Estimated by a model fitted to DFT

| Crystal | Space group | Case | Method | Result |
|---|---|---|---|---|
| β-Ga2O3 | C2/m | B on Ga's site next to Zr on Ga's site | surrogate HSE06 | binding energy (positive if they attract) (Fermi level at the host's own trapped hole's level) -0.1 eV |
| 2H-WSe2 | - | barium–indium defect pair (Ba_W–In_W) | ML-predicted HSE06 | binding energy (positive if they attract) (Ba_W(0) + In_W(-1) → Ba_W–In_W(-1)) 0.94 eV |
| 4H-SiC | P63mc | germanium–hydrogen defect pair (Ge_Si–H_i) | surrogate HSE06 | binding energy (positive if they attract) (Ge_Si(0) + H_i(-1) → Ge_Si–H_i(-1)) -0.02 eV |
| monoclinic ZrO2 | - | vacancy–fluorine defect pair (V_Zr–F_i) | estimated HSE06 | binding energy (positive if they attract) (v_Zr(0) + F_i(-1) → v_Zr–F_i(-1)) 1.72 eV |
| monoclinic HfO2 | P21/c | La on Hf's site next to interstitial N | estimated HSE06 | binding energy (positive if they attract) (La_Hf(-1) + N_i(-1) → La_Hf–N_i(-2)) 0.16 eV |
| ZnTe | F-43m | complex of substitutional B on the Zn site and the Fe interstitial | estimated HSE06 | binding energy (positive if they attract) (B_Zn(+1) + Fe_i(+1) → B_Zn–Fe_i(+2)) -0.11 eV |
| zinc-blende InP | F-43m | gallium–vacancy defect pair (Ga_P–V_P) | surrogate HSE06 | binding energy (positive if they attract) (between neutral defects) 1.21 eV |
| 2H-AlN | - | carbon–hydrogen defect pair (C_Al–H_i) | ML-HSE06 | binding energy (positive if they attract) (Fermi level at mid-gap) 2.05 eV |
| diamond-cubic Ge | - | nitrogen–phosphorus defect pair (N_Ge–P_Ge) | ML-estimated HSE06 | binding energy (positive if they attract) (N_Ge(-1) + P_Ge(+1) → N_Ge–P_Ge(0)) 1.1 eV |
| HfSiO4 | I41/amd | copper–zirconium defect pair (Cu_Hf–Zr_Hf) | ML-HSE06 | binding energy (positive if they attract) (between neutral defects) 0.11 eV |
| tetragonal SrTiO3 | I4/mcm | carbon–carbon defect pair (C_i–C_i) | ML-estimated HSE06 | binding energy (positive if they attract) (Fermi level at the host's own trapped hole's level) -3.03 eV |
| wurtzite BeO | P63mc | C on O's site next to P on O's site | ML-predicted HSE06 | binding energy (positive if they attract) (C_O(+1) + P_O(+1) → C_O–P_O(+2)) 3.06 eV |
| cubic Sc2O3 | Ia-3 | Ca on Sc's site next to N on O's site | ML-HSE06 | binding energy (positive if they attract) (between neutral defects) 1.73 eV |
| hexagonal GeO2 | - | aluminum–selenium defect pair (Al_Ge–Se_O) | estimated HSE06 | binding energy (positive if they attract) (between neutral defects) 1.47 eV |
| A-La2O3 | - | hafnium substitutional on lanthanum adjacent to vanadium at an interstitial site | ML-estimated HSE06 | binding energy (positive if they attract) (Hf_La(+1) + vanadium_i(+3) → Hf_La–vanadium_i(+4)) 0.35 eV |
| α-Al2O3 | R-3c | La on Al's site next to interstitial K | ML-estimated HSE06 | binding energy (positive if they attract) (La_Al(+2) + K_i(+1) → La_Al–K_i(+3)) -0.23 eV |
| beta-Si3N4 | - | yttrium–manganese defect pair (Y_Si–Mn_i) | estimated HSE06 | binding energy (positive if they attract) (Y_Si(-1) + Mn_i(+1) → Y_Si–Mn_i(0)) 1.1 eV |
| 2H-MoS2 | - | carbon–beryllium defect pair (C_Mo–Be_i) | estimated HSE06 | binding energy (positive if they attract) (between neutral defects) 3.76 eV |
| sinoite (Si2N2O) | - | oxygen–potassium defect pair (O_N–K_i) | estimated HSE06 | binding energy (positive if they attract) (O_N(-1) + K_i(-1) → O_N–K_i(-2)) 2.13 eV |
| c-Si | - | copper–iron defect pair (Cu_i–Fe_i) | estimated HSE06 | binding energy (positive if they attract) (Fermi level at mid-gap) 0.15 eV |
| rutile SnO2 | - | gallium–lanthanum defect pair (Ga_Sn–La_Sn) | ML-predicted HSE06 | binding energy (positive if they attract) (Fermi level at the valence band's top) 0.79 eV |
| cuprite (Cu2O) | - | zinc–manganese defect pair (Zn_Cu–Mn_i) | ML-HSE06 | binding energy (positive if they attract) (Zn_Cu(0) + Mn_i(0) → Zn_Cu–Mn_i(0)) 0.91 eV |
| bixbyite In2O3 | - | barium–yttrium defect pair (Ba_In–Y_In) | estimated HSE06 | binding energy (positive if they attract) (Fermi level at the conduction band's bottom) 0.02 eV |
| wurtzite GaN | P63mc | carbon–hafnium defect pair (C_N–Hf_Ga) | ML-HSE06 | binding energy (positive if they attract) (C_N(0) + Hf_Ga(+1) → C_N–Hf_Ga(+1)) 0.03 eV |
| rutile (TiO2) | - | gallium–zinc defect pair (Ga_Ti–Zn_Ti) | estimated HSE06 | binding energy (positive if they attract) (Ga_Ti(-1) + Zn_Ti(-2) → Ga_Ti–Zn_Ti(-3)) -0.11 eV |
| CuAu-I ordered In0.5Ga0.5As | - | carbon–germanium defect pair (C_As–Ge_In), ordered alloy | ML-HSE06 | binding energy (positive if they attract) (C_As(-1) + Ge_In(+1) → C_As–Ge_In(0)) 0.26 eV |
| low quartz (SiO2) | - | lithium–niobium defect pair (Li_Si–Nb_Si) | ML-HSE06 | binding energy (positive if they attract) (Li_Si(+1) + Nb_Si(+1) → Li_Si–Nb_Si(+2)) 0.47 eV |
| cubic GaAs | - | aluminum–tellurium defect pair (Al_Ga–Te_As) | ML-estimated HSE06 | binding energy (positive if they attract) (Al_Ga(0) + Te_As(+1) → Al_Ga–Te_As(+1)) -0.01 eV |
| InGaZnO4 | P2/m | Si on O's site next to Zr on Zn's site, an ordered alloy | ML-HSE06 | binding energy (positive if they attract) (Si_O(+2) + Zr_Zn(+2) → Si_O–Zr_Zn(+4)) -1.11 eV |
| zinc-blende ZnS | - | gallium–nitrogen defect pair (Ga_Zn–N_S) | ML-estimated HSE06 | binding energy (positive if they attract) (Ga_Zn(+1) + N_S(-1) → Ga_Zn–N_S(0)) 0.96 eV |
| rhombohedral LaAlO3 | R-3c | arsenic–antimony defect pair (As_La–Sb_Al) | estimated HSE06 | binding energy (positive if they attract) (As_La(-4) + Sb_Al(0) → As_La–Sb_Al(-4)) 0.88 eV |
| cubic diamond (C) | - | arsenic–iron defect pair (As_C–Fe_i) | ML-HSE06 | binding energy (positive if they attract) (Fermi level at mid-gap) -0.75 eV |